Task: estimate the ML-RPBE result for CoCu₃GeC₂(103) [P4/mmm].
Answer: energy of carbon adsorption with the revised Perdew–Burke–Ernzerhof (RPBE) functional 2.99 eV